This document contains no calculations or measurements, only machine-learned estimates of what each named method would give. Some random noise has been added.

If you need the pair dissociation energy (energy needed to split the neutral pair into isolated neutral defects) for W on the Ge sublattice immediately neighbouring a single La atom replacing Ge in SiGe, ordered as zinc blende (the real alloy is random), ML-estimated HSE06 gives 1.22 eV.
System: Ru on the Si sublattice as a nearest neighbour of La on the Si sublattice in Si (Fd-3m) (remark: all defects neutral); functional: ML-estimated HSE06; pair binding energy: about 2.1 eV.
Result for a vacancy with two Se and two Te on neighbouring lattice sites in Si (Fd-3m), ML-estimated HSE06 level, cluster binding energy (isolated neutral vacancy and dopants minus the neutral cluster): 10.88 eV.
Entry for one Br atom in place of a host Ge atom and a single Hf atom replacing Ge in adjacent positions in the germanium lattice (remark: all defects neutral): ML-estimated HSE06 binding energy = about 2.18 eV.
The ML-estimated HSE06 functional places the neutral complex binding energy for the Na_i defect and a single N interstitial side by side in germanium at about 1.6 eV.
Modelling interstitial B immediately neighbouring one vanadium atom in an interstitial position in silicon with ML-estimated HSE06, one finds that the defect-pair binding energy (all species neutral, positive for attraction) is 1.6 eV.
For a defect pair in silicon with the Br-on-Si substitution next to Se on the Si sublattice, the neutral-pair binding energy at the ML-estimated HSE06 level of theory is about 2.3 eV.
The entry for the Sr-on-Ge substitution immediately neighbouring one Cl atom in an interstitial position in germanium records the ML-estimated HSE06 pair stabilization energy (energy saved by combining two neutral defects into a neutral complex) as 2.13 eV.
Using ML-estimated HSE06, we find that the interstitial binding energy (relative to the existing neutral cluster and a distant neutral interstitial, positive if bound) for a dopant-vacancy complex of composition Bi3V in Si (Fd-3m) with interstitial W attached is about 0.93 eV.
Applied to a pair of adjacent defects in SiGe, ordered as zinc blende (the real alloy is random) comprising interstitial Li and an extra B atom between lattice sites, ML-estimated HSE06 gives the binding energy (separated minus paired, all defects neutral) as 1.29 eV.
Turning to an extra Cl atom between lattice sites added to the dopant-decorated vacancy Sb3V in silicon, the ML-estimated HSE06 trapping energy (energy released when the neutral cluster binds one more neutral interstitial) amounts to 2.5 eV.
ML-estimated HSE06 puts the binding energy (cost of moving the two defects far apart, all species neutral) for an interstitial Mn atom directly beside Sb substituting for Ge in Ge (Fd-3m) at 0.32 eV.
Within ML-estimated HSE06, the pairwise binding energy for the first-neighbour pair formed by a single In atom replacing Ge and As substituting for Ge in germanium (remark: all defects neutral) comes to 1.62 eV.
